crystal	space group	theory	total infrared intensity [km/mol]
monoclinic Cu(CH3)2Br	C2/c	ML-r2SCAN+rVV10 and r2SCAN	681
tetragonal BeKAs	P4/nmm	ML-r2SCAN	1064
triclinic Ba3Nb2S18P4	P-1	ML-r2SCAN	7318
K6Mg4Sb5Br23	P3	ML-r2SCAN+rVV10 and r2SCAN	4578
monoclinic ScCl4	C2/m	ML-r2SCAN+rVV10 and r2SCAN	1121
orthorhombic SnK2O2	P212121	ML-r2SCAN	2158
triclinic Ba2AgS2O6F6	P-1	ML-r2SCAN+rVV10 and HSE06	7690
tetragonal HgK2O2	I4/mmm	ML-r2SCAN	1276
monoclinic ZnMgSr2Br8	P21	ML-r2SCAN+rVV10 and r2SCAN	1589
trigonal PdAg2F6	P-3c1	ML-r2SCAN	1495
In2Sn6Te5Se3	R32	ML-r2SCAN+rVV10 and r2SCAN	6616
monoclinic MnBa2SbP	P21/m	ML-r2SCAN+rVV10 and r2SCAN	1543
Ag2InGaO4	P-3m1	ML-r2SCAN	4314
monoclinic CoNi2P4PdS14	C2	ML-r2SCAN+U and HSE06	7166
monoclinic In2AlBaTe4Se	P2	ML-r2SCAN+rVV10 and r2SCAN	1777
HfO3	P21/m	ML-r2SCAN+rVV10 and r2SCAN	2348